Every entry in this file is a machine-learned estimate of what the listed functional would return, not a calculated or measured result. Some random noise has been added.

Estimated r²SCAN predicts the segregation energy per dopant atom for the Ta_i defect placed at the YGe (CrB type)-on-SiGe(001) interface (remark: an idealized interface) to be -1.9 eV.
In the case of an interface between YRh5 and Si(110) containing gallium at a site normally held by Si (remark: an idealized interface), the best-site segregation energy from estimated r²SCAN is -0.90 eV.
Estimated r²SCAN interface segregation energy (referenced to the dopant inside the semiconductor, negative if the best interface site attracts it) for copper at an interstitial site located at the Ge(001)/amorphous PrYO3 boundary (remark: an idealized interface; a learned potential made the glass): about -1.03 eV.
Based on estimated r²SCAN, the dopant segregation energy for the sulfur-on-Si substitution at the boundary between Si(001) and a film of amorphous Ga0.7La0.3O1.5 (remark: an idealized interface; a learned potential made the glass) is estimated at -0.4 eV.
For the dopant segregation energy for an interface between ErSb and Si(110) containing a single germanium atom replacing Si (remark: an idealized interface), the estimated r²SCAN value is -0.1 eV.
The value we adopt for the estimated r²SCAN interface segregation energy (lowest-energy interface site minus semiconductor bulk site) of interstitial lithium placed at the Hf (hcp)-on-Si(110) interface (remark: an idealized interface) is -0.4 eV.
Turning to the Ag_i defect at the junction of amorphous Al2Si2O7 and Ge(001) (remark: an idealized interface; a learned potential made the glass), the estimated r²SCAN segregation energy (energy change on moving the dopant from inside the semiconductor to its most stable interface site) amounts to -2.2 eV.
Note on the Ru_i defect at an interface site in the NiGa (CsCl type)/Si(001) stack (remark: an idealized interface): interfacial segregation energy with estimated r²SCAN is -3.37 eV.
As for a single nickel interstitial at the interface between CrGe and Si(111) (remark: an idealized interface), the segregation energy (negative when the best interface site is more stable than a site inside the semiconductor) with estimated r²SCAN comes out at about -1.4 eV.
Within estimated r²SCAN, the segregation energy (dopant energy at the best interface site minus that inside the semiconductor) for one chromium atom in an interstitial position at an interface site in the Os/SiGe(001) stack (remark: an idealized interface) comes to -1.9 eV.
Q: What is the estimated r²SCAN energy of segregation (dopant at the optimal interface site minus dopant in the semiconductor) for YRh on Si(111) with the fluorine interstitial at the interface (remark: an idealized interface)? A: -1.0 eV.
Here the solute segregation energy (energy with the dopant at its preferred interface site less that with it in the semiconductor) for substitutional tellurium at the GdSi/Si(110) interface (remark: an idealized interface) is given by estimated r²SCAN as about -3.51 eV.
For the Ge_Si substitutional defect at the interface that Si(111) forms with Y3Ge5 (remark: an idealized interface), the bulk-to-interface segregation energy expected from estimated r²SCAN is about 0.2 eV.
[estimated r²SCAN] The dopant segregation energy (positive if the dopant prefers the semiconductor interior to every interface site) for the fluorine interstitial at the interface that Si(001) forms with Ta (remark: an idealized interface) is -1.37 eV.
If you need the segregation energy (final minus initial energy as the dopant leaves the semiconductor interior for the best interface site) for palladium at an interstitial site at the junction of HfNi2Si2 and Si(001) (remark: an idealized interface), estimated r²SCAN gives about -1.8 eV.
The table lists the estimated r²SCAN bulk-to-interface segregation energy for the Mo_i defect at the boundary between Si(111) and a film of IrO2 (remark: an idealized interface) as -2.7 eV.
The entry for the Zn_i defect at the interface of Ge(001) with an overlayer of ZrSi (remark: an idealized interface) records the estimated r²SCAN segregation energy per atom (most stable interface position minus a position inside the semiconductor) as -2.50 eV.
According to estimated r²SCAN, the segregation energy (energy change on moving the dopant from inside the semiconductor to its most stable interface site) for the titanium interstitial located at the Si(001)/NiAs2 boundary (remark: an idealized interface) equals about -1.93 eV.
